Estimated by a model fitted to DFT

According to estimated DFT-HSE06, lanthanum incorporated on the gallium sublattice adjacent to tin incorporated on the gallium sublattice (La_Ga–Sn_Ga) in monoclinic gallium oxide has an E_b for neutral defects (positive = bound) of -0.02 eV.